ML estimates for known or invented materials.

tetragonal Zr2Bi (I4/mmm) | ML-r²SCAN | predicted energy band gap 0.00 eV
tetragonal Li2LuYFe2H12 (P-4m2) | ML-r²SCAN | electron band mass 1.08 m_0
AlAs1−xPx (x = 0.1875)–In0.3125Al0.5625Ga0.125P heterointerface, (110) orientation, at the in-plane lattice constant of Al0.75Ga0.25As | ML-HSE06 + SOC (remark: this method failed a lab check) | CBO (In0.3125Al0.5625Ga0.125P relative to AlAs0.8125P0.1875) 0.04 eV
amorphous As61Al39 oxide | an ML model of a learned potential | specific mass 3.26 g cm⁻³
orthorhombic NbCo2CdP3 (Pmm2) | ML-HSE | predicted energy band gap 0.00 eV
tetragonal BaReIrB2 (I-4m2), point defect V_{Re}^{×}, Re-rich | ML-r²SCAN | defect formation energy 2.25 eV
rhombohedral Bi3O3Se(100) (R-3) | ML-r²SCAN | surface energy γ 0.21 J/m2
orthorhombic TiSn (Pnma) | ML-GGA-PBEsol | room-temperature resistivity 62 uOhm cm
monoclinic Li2MnSnO4 (Pc) | ML-r²SCAN+U | valence-band hole effective mass 11.8 m_0
C15 NdMg2(111) on fergusonite praseodymium niobate (010) | ML-r²SCAN+rVV10 (remark: this method failed a lab check) | W_sep 1.21 J/m2
tetragonal RbPuSe4 (P4/nbm), point defect H_{i} | an ML model of the study of a defect (r²SCAN, against HSE06's band edges) (remark: further charges may be stable) | E_form (mid-gap Fermi level, growth conditions favoring the defect) 1.29 eV
a-Si3N4 on top of monolayer molybdenum disulfide | ML-r²SCAN with hybrid band edges (remark: a learned potential made the glass; this method failed a lab check) | conduction-edge offset (barrier for electrons) 1.77 eV
Sr(001) on ZnF2(110) (rutile structure) | ML-r²SCAN+rVV10 (remark: this method failed a lab check) | W_sep 1.78 J/m2
monoclinic CeOBr2 (P2_1/m) | ML-r²SCAN and r²SCAN+rVV10 | clamped-ion dielectric permittivity ε(∞) 5.92
tetragonal Ce2S5 (P4_2/nmc) | ML-r²SCAN | rigidity modulus 38.6 GPa
rhombohedral HgMo2Te4 (R-3m) | ML-HSE | predicted energy band gap 1.17 eV